crystal; symmetry; case; functional; result
CuAs2O6; P-31m; (10-11) surface; ML-r²SCAN+U; estimated surface bandgap Eg 0.92 eV
orthorhombic MnSAsO6; P21212, no. 18; -; ML-r²SCAN+U+rVV10 and HSE06; longitudinal g_max 22 mV m/N
GaSiAsSe; P-6m2; -; ML-r²SCAN+rVV10 and r²SCAN; maximum energy harvesting figure of merit 0.16 GPa
trigonal Mg3Ga8As10; P3m1, no. 156; at 300 K; ML-r²SCAN+rVV10; Wigner coherence term as a percentage of total κL 1.8
orthorhombic Sc3Ta2Zr3; Immm, no. 71; -; ML-r2SCAN meta-GGA; largest intraband plasma frequency 3.87 eV
R-3m Sr2NBr(10-14)/Fm-3m CaTe(100) stack; -; -; ML-r²SCAN+rVV10; interfacial dipole -1.11 eV
tetragonal Ag2CdGeTe4; I41/a, no. 88; -; ML-r2SCAN meta-GGA; stiffness coefficient c11 55 GPa
MnRu3; P-6m2; -; ML-r2SCAN meta-GGA; specific heat cv at 298 K 0.260 J/(g K)
orthorhombic Sc2HfTiIr4; Immm, no. 71; -; ML-r2SCAN meta-GGA; largest intraband plasma frequency 6.50 eV
hexagonal BaMg14Zn; P-6m2, no. 187; -; ML-r2SCAN meta-GGA; ε″ (interband, 1.25 eV) 44.0
olivine-type NaErGeO4; -; -; ML-r²SCAN + spin-orbit coupling; SOC-induced conduction-band spin splitting 0.0 meV
orthorhombic CuHfZrSe4; Imma, no. 74; -; ML-r2SCAN meta-GGA; ε″ (interband, 1 eV) 1.92
rhombohedral Ba6Ca3Zn4In9Pt8; R-3m, no. 166; -; ML-r2SCAN meta-GGA; largest intraband plasma frequency 3.24 eV
monoclinic Lu4PdNi; C2/c, no. 15; -; ML-r2SCAN meta-GGA; volume-normalised absorption cross-section of a small spherical particle in water over 400–700 nm 20.9 μm²/μm³
triclinic Ca3CoBi5; P-1, no. 2; -; ML-r²SCAN+rVV10; ε″ (interband, 1.5 eV) 23.7
monoclinic Sr2HoAsO6; P21/c, no. 14; -; ML-r2SCAN meta-GGA; vibrational contribution to the free energy at 50 K 60.7 meV per atom